Cr2Ir2Au3Se2 (space group #1)
functional: ML-r2SCAN
plasma energy: 2.07 eV

amorphous SiO2/HfO2 with a mixed-oxide dipole layer (75% Sr, 25% Be)
functional: ML-r2SCAN
remark: a learned potential made the glass; this method failed a lab check; the HfO2 is largely crystalline
threshold voltage shift: -0.956 V

ZrO2(001) [P42/nmc] deposited on Gd2O3(110) [Ia-3]
functional: ML-r2SCAN+rVV10 with HSE06 band edges
remark: 4f levels left out
E_v(ZrO2) - E_v(Gd2O3): -0.55 eV

La3YO6 (space group #148), Zr atom occupying an Y lattice site
functional: ML-r2SCAN with HSE06 band edges
remark: further charges may be stable
(1+/0) level relative to the valence band maximum: 4.98 eV

interface of Zn0.8125Cd0.1875Se0.3125Te0.6875 with InxGa1−xP (x = 0.875) grown on Al0.9375Ga0.0625Sb(110)
functional: ML-HSE06 with spin–orbit coupling
remark: this method failed a lab check
E_v(Zn0.8125Cd0.1875Se0.3125Te0.6875) - E_v(In0.875Ga0.125P): -0.03 eV

Ag2Zn2ThSiO4(AsO4)2 (space group I41/acd), temperature: 300
functional: ML-r2SCAN
κ_L (avg., isotopically pure, 300 K, r2SCAN-BTE): 1.40 W/(m K)

V4GePN2 (space group #187)
functional: ML-r2SCAN
bulk modulus B_0: 180 GPa

C28H12F4I2P2 (space group #2)
functional: ML-r2SCAN+rVV10
hole effective mass: 6.1 m_e

monolayer MoSi2N4 on Tl(10-10)
functional: ML-r2SCAN+rVV10 with HSE06 band edges
remark: this method failed a lab check
Schottky barrier height for electrons: 0.08 eV

Mg3ZnIn8S16 (space group #10)
functional: ML-r2SCAN
κ_L (avg., isotopically pure, 300 K, r2SCAN-BTE): 3.05 W/(m K)

Tl4BeTeO6 (space group P-1)
functional: ML-r2SCAN
hole effective mass: 1.83 m_e

W2B on diamond(111)
functional: ML-r2SCAN with HSE06 band edges
remark: this method failed a lab check
Schottky barrier height for electrons: 4.27 eV